A fitted model's guesses for known or invented materials (not first-principles results):

At the ML-r2SCAN level, Y2MgZr (space group P4/mmm, no. 123) shows a modulus of hydrostatic compression of 49 GPa.